These calculated values have been blurred a little, so none is exact

approximate HSE06 predicts that a complex of a Ta-on-Hf substitution and a missing Zr atom (TaHf–VZr) in hafnium zirconate (HfZrO4) (Pc) (alloy with ordered site occupancy) (remark: Ta_Hf–v_Zr can rearrange into a lower defect; v_Zr can rearrange into a lower defect) has an E_bind (Ta_Hf^{•} + v_Zr′′′′ ⇌ (Ta_Hf–v_Zr)′′′, positive = bound) of 0.76 eV.

approximate HSE06 gives a vacancy of Si next to interstitial H in β-Si3N4 (P63/m) (remark: the host may rearrange around v_Si–H_i(+1); v_Si can rearrange into a lower defect) an E_bind (v_Si^{×} + H_i^{•} ⇌ (v_Si–H_i)^{•}, positive = bound) of 1.91 eV.

approximate HSE06 predicts that a complex of a N-on-O substitution and a missing O atom (NO–VO) in hafnium(IV) oxide (HfO2) (Pca2_1) (remark: N_O–v_O(+6) may not be converged; a level of N_O–v_O may be missing) has an E_bind (N_O^{••••} + v_O^{••} ⇌ (N_O–v_O)^{••••••}, positive = bound) of -0.47 eV.

approximate HSE06 predicts that a complex of a Si-on-Zn substitution and a missing Zn atom (SiZn–VZn) in wurtzite zinc monoxide has an E_bind (neutral pair from neutral constituents, positive = bound) of 5.45 eV.

approximate HSE06 gives a complex of a Ca-on-Y substitution and a missing O atom (CaY–VO) in bixbyite yttrium sesquioxide an E_bind (Ca_Y′ + v_O^{•} ⇌ (Ca_Y–v_O)^{×}, positive = bound) of 0.62 eV.

approximate HSE06 gives a complex of a Ca-on-Zr substitution and F in an interstitial position (Ca_Zr–F_i) in monoclinic zirconium(IV) oxide (remark: Ca_Zr–F_i can rearrange into a lower defect; F_i can rearrange into a lower defect) an E_bind (E_F at midgap, positive = bound) of -0.12 eV.

approximate HSE06 predicts that a complex of As on a lattice site and As on a lattice site (AsC–AsC) in diamond (carbon) (remark: As_C–As_C(0) has rearranged away from the named sites; the host may rearrange around As_C–As_C(0); As_C–As_C(0) may not be converged) has an E_bind (As_C^{×} + As_C^{×} ⇌ (As_C–As_C)^{×}, positive = bound) of 1.19 eV.

approximate HSE06 predicts that a complex of a N-on-O substitution and H in an interstitial position (N_O–H_i) in cubic diindium trioxide has an E_bind (N_O′ + H_i^{•} ⇌ (N_O–H_i)^{×}, positive = bound) of 0.97 eV.

approximate HSE06 gives a complex of an Al-on-B substitution and a Si-on-B substitution (AlB–SiB) in h-boron nitride an E_bind (neutral pair from neutral constituents, positive = bound) of 0.08 eV.

approximate HSE06 predicts that P on Te's site next to a vacancy of Te in ZnTe (F-43m) (remark: P_Te–v_Te can rearrange into a lower defect; v_Te can rearrange into a lower defect) has an E_bind (P_Te′ + v_Te^{••} ⇌ (P_Te–v_Te)^{•}, positive = bound) of 0.36 eV.

approximate HSE06 predicts that Pd on Si's site next to interstitial H in diamond cubic Si (Fd-3m) has an E_bind (Pd_Si^{×} + H_i′ ⇌ (Pd_Si–H_i)′, positive = bound) of 1.49 eV.

approximate HSE06 predicts that N on O's site next to Y on Ti's site in anatase TiO2 (I41/amd) has an E_bind (E_F at the CBM, positive = bound) of -0.29 eV.

approximate HSE06 predicts that a complex of a S-on-N substitution and a Zr-on-Al substitution (SN–ZrAl) in wurtzite aluminium nitride (P6_3mc) has an E_bind (neutral pair from neutral constituents, positive = bound) of 1.52 eV.

approximate HSE06 predicts that a complex of a Hf-on-Al substitution and a missing Al atom (HfAl–VAl) in sapphire (aluminum(III) oxide) (remark: v_Al can rearrange into a lower defect) has an E_bind (Hf_Al^{•} + v_Al′′′ ⇌ (Hf_Al–v_Al)′′, positive = bound) of 2.17 eV.

approximate HSE06 gives a complex of a Zn-on-Ga substitution and a missing Ga atom (ZnGa–VGa) in ZB gallium monoarsenide (remark: Zn_Ga–v_Ga can rearrange into a lower defect; v_Ga can rearrange into a lower defect) an E_bind (Zn_Ga′ + v_Ga′ ⇌ (Zn_Ga–v_Ga)′′, positive = bound) of -0.01 eV.

approximate HSE06 predicts that a complex of a Ga-on-Cd substitution and a Na-on-Cd substitution (GaCd–NaCd) in zinc blende cadmium(II) telluride (F-43m) has an E_bind (E_F at the CBM, positive = bound) of 0.29 eV.

approximate HSE06 predicts that a complex of a Ga-on-Si substitution and interstitial C (Ga_Si–C_i) in 4H-carborundum has an E_bind (Ga_Si′ + C_i^{•} ⇌ (Ga_Si–C_i)^{×}, positive = bound) of 0.72 eV.

approximate HSE06 gives a complex of an Al-on-Ge substitution and a Sb-on-Ge substitution (AlGe–SbGe) in argutite (germanium(IV) oxide) an E_bind (E_F at the CBM, positive = bound) of 0.26 eV.

approximate HSE06 predicts that a complex of a P-on-S substitution and a W-on-Mo substitution (PS–WMo) in 2H-moly disulfide (P6_3/mmc) has an E_bind (neutral pair from neutral constituents, positive = bound) of -0.21 eV.

approximate HSE06 gives a complex of a Li-on-Ga substitution and H in an interstitial position (Li_Ga–H_i) in monoclinic gallium sesquioxide an E_bind (E_F at midgap, positive = bound) of 1.06 eV.

approximate HSE06 predicts that Y on Hf's site next to interstitial H in HfSiO4 (I41/amd) has an E_bind (Y_Hf^{×} + H_i^{•} ⇌ (Y_Hf–H_i)^{•}, positive = bound) of 0.13 eV.

approximate HSE06 predicts that a complex of a missing S atom and H in an interstitial position (v_S–H_i) in tungstenite (tungsten(IV) sulfide) (P6_3/mmc) has an E_bind (neutral pair from neutral constituents, positive = bound) of 2.08 eV.

approximate HSE06 gives In on Sn's site next to Na on Sn's site in α-SnO (P4/nmm) an E_bind (In_Sn′ + Na_Sn′ ⇌ (In_Sn–Na_Sn)′′, positive = bound) of 0.26 eV.

approximate HSE06 gives Si on Ga's site next to interstitial H in CuAu-I ordered InGaAs2 (P-4m2) (an ordered alloy) an E_bind (Si_Ga^{•} + H_i^{•} + 2 e⁻ ⇌ (Si_Ga–H_i)^{×}, positive = bound) of -0.09 eV.